Estimates for ideal, clean interfaces

Pm-3m FeNi3(111) on F-43m InP(111)B by ML-estimated r2SCAN+rVV10 (remark: this method failed a lab check: work of separation) -> work of separation W_sep 2.76 J/m^2